Every entry in this file is a machine-learned estimate of what the listed functional would return, not a calculated or measured result. Some random noise has been added.

System: an interface holding 1.0e15 atoms/cm² of Cl between Ag(001) and Al-ended Ti2AlC(0001) (211 MAX structure) (remark: not checked against measurements); functional: surrogate r2SCAN; relaxed work of separation: 0.5 J/m².
Q: What is the surrogate r2SCAN segregation energy (best interface site versus semiconductor bulk, negative values favour pile-up) for amorphous Ta0.7La0.3O2.2 on Si(001) with the B interstitial at the interface (remark: an idealized interface; a learned potential made the glass)? A: -2.6 eV.
System: Nb(110) on A-type sesquioxide-type La2O3(0001) with 3.2 atoms of S per square nanometre trapped beneath the film (remark: not checked against measurements); functional: surrogate r2SCAN; film-substrate work of separation (including relaxation, with the impurity remaining on the surface where it is more stable): 1.2 J/m².
System: an interstitial Al atom at the junction of EuSi2 (ThSi2 type) and Si(110) (remark: an idealized interface); functional: surrogate r2SCAN; interface segregation energy (lowest-energy interface site minus semiconductor bulk site): -2.82 eV.
According to surrogate HSE06, the pair binding energy (neutral charge states, negative if unbound) for a single Cl atom replacing Si and Br substituting for Si in adjacent positions in the Si (Fd-3m) lattice equals 3.00 eV.
Surrogate r2SCAN+rVV10 puts the relaxed work of separation (cost per unit area of detaching the film, with the impurity on the more favourable face) for a film of Pd(001) on fluorite-type PbF2(111) with F impurities at 4.4e14 cm⁻² at the interface (remark: this method failed a lab check: a work of adhesion's change between two substrates) at 1.1 J/m².
